A fitted model's guesses for real and hypothetical materials (not simulated directly)

According to ML-r²SCAN+rVV10, Li5SbSe [I41md, no. 109] has a splitting between the lowest and second-lowest conduction bands of 1.11 eV.

At the ML-r²SCAN+U level, ZnSnMo2O6 [R3] (at 300 K) shows a median free path ℓ of the phonons that carry heat of 69 nm.

According to ML-r²SCAN shifted to the HSE06 gap, Cs2ZnF4 [C2/m, no. 12] has an ideal PCE at 0.5 μm absorber thickness (direct transitions only) of 0.0 %.

At the ML-r2SCAN level, Th2FeNiSi4 [Amm2, no. 38] shows a Drude plasma energy (maximum over directions) of 2.46 eV.

At the ML-r²SCAN+U shifted to the HSE06 gap level, Sc2ZnHgF10 [C2/c, no. 15] shows a direct-transition absorption coefficient α(589 nm) of 0.0 per μm.

According to ML-r²SCAN with spin–orbit coupling, Cs2AsH [Cmcm] has a spin-orbit-induced spin splitting in the valence band of 0.00 meV.

At the ML-r²SCAN+U level, EuMn4Te8 [P42/mcm, no. 132] shows a θCW of 166 K.

At the ML-r²SCAN shifted to the HSE06 gap level, NASICON-type rubidium zirconium phosphate shows a direct-transition absorption coefficient α(589 nm) of 0.0 per μm.

At the ML-r2SCAN level, SrLaSi4 [I-4m2] shows an ε2 at 1.25 eV excluding the intraband (Drude) term of 26.8.

At the ML-r2SCAN level, Y2AlZn2Ge5 [Cmmm, no. 65] shows a stiffness matrix element C12 of 57 GPa.

At the ML-r2SCAN level, Sr3AsP2 [P-62m, no. 189] (temperature: 300 K) shows a phonon frequency below which 90% of the heat is carried of 114 cm-1.

According to ML-r²SCAN+rVV10, Ba4Mg3BiTeN3 [Cmcm, no. 63] (temperature: 300 K) has a four-phonon percentage of the total scattering rate of heat-carrying phonons of 8.9.